Machine-learning estimates, not calculations

{"formula": "zinc-blende CdTe", "case": "K_Cd-F_i pair", "xc": "estimated HSE06", "binding energy of the -1 complex [eV]": 0.33}
{"formula": "B4 ZnO", "case": "complex of S substituting for O and a F_i interstitial", "xc": "ML-HSE06", "binding energy associated with S_O(0) + F_i(+1) → S_O–F_i(+1) [eV]": 1.62}
{"formula": "hafnon, HfSiO4", "case": "Sn at a site normally held by Hf in the first coordination shell of the Be_Si substitutional defect", "xc": "estimated HSE06", "charge-neutral pair binding energy [eV]": 0.32}
{"formula": "tetragonal GeO2", "case": "Lu_Ge substitutional defect paired with a single K interstitial at nearest-neighbour distance", "xc": "ML-predicted HSE06", "neutral-state association energy [eV]": 3.74}
{"formula": "ZB GaAs", "case": "complex of In at a site normally held by Ga and La at a site normally held by Ga at nearest-neighbour separation", "xc": "ML-HSE06", "binding energy for In_Ga(0) + La_Ga(0) → In_Ga–La_Ga(0) [eV]": -0.03}
{"formula": "bulk hexagonal BN", "case": "complex of a N_B substitution and a vacancy on the boron site", "xc": "ML-predicted HSE06", "binding energy (positive if they attract) (N_B(+1) + v_B(-1) → N_B–v_B(0)) [eV]": 2.49}
{"formula": "monoclinic HfO2", "sg": "P21/c", "case": "single Na interstitial directly beside Mo substituting for Hf", "xc": "ML-HSE06", "remark": "shallow levels aren't counted", "+3/+2 level relative to the VBM [eV]": 2.38}
{"formula": "orthorhombic Si2N2O", "case": "Ga occupying one O site and one I atom in place of a host O atom side by side", "xc": "ML-estimated HSE06", "charge-conserving binding energy for Ga_O(-2) + I_O(-1) → Ga_O–I_O(-3) [eV]": 0.04}